Formula	Method	Remark	Result
a-Si₃₁Te₃₃Se₃₆ (at.%)	ML-r²SCAN+D3	a learned potential made the glass	predicted gap without tail states 1.76 eV
a-Ti₀.₆Si₀.₂₉La₀.₁₁O₁.₀₇₆N₀.₅₇₉	ML-HSE06	a learned potential made the glass	predicted gap with tail states 3.06 eV
a-Ge₁₁Sb₂₄S₆₅ (at.%)	ML-HSE06	a learned potential made the glass	predicted gap without tail states 2.61 eV
amorphous Ga60Ta40 oxynitride with 28% N	ML-HSE06	a learned potential made the glass	predicted gap with tail states 3.56 eV
a-(SiO₂)₀.₈₁₇(Ta₂O₅)₀.₁₄₂(Y₂O₃)₀.₀₄₁	ML-r²SCAN	a learned potential made the glass	predicted gap with tail states 4.07 eV
a-Si₈Te₈Se₈₄ (at.%)	ML-r²SCAN+D3	a learned potential made the glass	predicted gap without tail states 1.54 eV
a-GaO₁.₃₉N₀.₀₇₃	ML-r²SCAN	a learned potential made the glass	predicted gap with tail states 2.88 eV
amorphous Si51Al35Sc14 oxynitride with 30% N	ML-HSE06	a learned potential made the glass	predicted gap with tail states 4.28 eV
amorphous Si42Sr34Mg24 oxynitride with 37% N	ML-r²SCAN	a learned potential made the glass	predicted gap with tail states 2.66 eV
a-Sc₀.₄₈Ge₀.₄₁Ti₀.₁₁O₁.₁₃₂N₀.₄₁₉	ML-HSE06	a learned potential made the glass	predicted gap with tail states 3.64 eV
a-Si₀.₄₃Al₀.₄Ta₀.₁₇O₁.₃₀₂N₀.₃₈₉	ML-HSE06	a learned potential made the glass	predicted gap with tail states 3.90 eV
a-Si₀.₈₇Al₀.₁₃O₀.₉₈₈N₀.₆₃₂	ML-HSE06	a learned potential made the glass	predicted gap with tail states 4.69 eV
a-Si₀.₈₃La₀.₀₉Ta₀.₀₈O₁.₁₄₇N₀.₅₆₅	ML-HSE06	a learned potential made the glass	predicted gap with tail states 3.83 eV
a-(SiO₂)₀.₇₈₈(La₂O₃)₀.₁₈₈(Al₂O₃)₀.₀₂₄	ML-r²SCAN	a learned potential made the glass	predicted gap with tail states 4.53 eV
amorphous Sb30Si13Te57	ML-HSE06	a learned potential made the glass	predicted gap without tail states 1.44 eV
amorphous Si73Ta27 oxynitride with 6% N	ML-r²SCAN	a learned potential made the glass	predicted gap with tail states 3.23 eV
amorphous Al40Sb31Sc29 oxynitride with 25% N	ML-r²SCAN	a learned potential made the glass	predicted gap with tail states 2.57 eV
a-Ga₁₃Ge₁₃Sb₂₃S₅₁ (at.%)	ML-HSE06	a learned potential made the glass	predicted gap without tail states 1.99 eV
a-Ge₂₁As₂₁Sb₁₈S₄₀ (at.%)	ML-r²SCAN+D3	a learned potential made the glass	predicted gap without tail states 1.46 eV
a-(GeO₂)₀.₆₅(MgO)₀.₃₅	ML-r²SCAN	a learned potential made the glass	predicted gap with tail states 3.47 eV
amorphous Si53La35Ti12 oxynitride with 18% N	ML-r²SCAN	a learned potential made the glass	predicted gap with tail states 2.69 eV
a-Ga₉Ge₈As₃₀Te₅₃ (at.%)	ML-r²SCAN+D3	a learned potential made the glass	predicted gap without tail states 1.05 eV
a-Ge₄Si₂₃Te₅₉Se₁₄ (at.%)	ML-HSE06	a learned potential made the glass	predicted gap without tail states 1.71 eV
a-Ge₄₂Si₇Sb₁₅Se₃₆ (at.%)	ML-HSE06	a learned potential made the glass	predicted gap without tail states 1.54 eV
a-Ga₈Ge₁₄S₇₈ (at.%)	ML-HSE06	a learned potential made the glass	predicted gap without tail states 2.74 eV
amorphous Sb22Se6Ge8S52Te12	ML-HSE06	a learned potential made the glass	predicted gap without tail states 2.03 eV
a-(Al₂O₃)₀.₃₇(SiO₂)₀.₅₆₂(TiO₂)₀.₀₆₈	ML-HSE06	a learned potential made the glass	predicted gap with tail states 4.67 eV
a-Si₀.₄₇Al₀.₂₉Ti₀.₂₄O₁.₃₉₆N₀.₃₀₆	ML-r²SCAN	a learned potential made the glass	predicted gap with tail states 2.24 eV
a-(SiO₂)₀.₅₃₇(MgO)₀.₄₁₁(Ta₂O₅)₀.₀₅₃	ML-r²SCAN	a learned potential made the glass	predicted gap with tail states 4.17 eV
amorphous La45Si38Al17 oxide	ML-HSE06	a learned potential made the glass	predicted gap with tail states 5.63 eV
amorphous S35Si11Ge14Te24Se16	ML-HSE06	a learned potential made the glass	predicted gap without tail states 2.07 eV
amorphous Al53Sr27Sb20 oxide	ML-HSE06	a learned potential made the glass	predicted gap with tail states 4.53 eV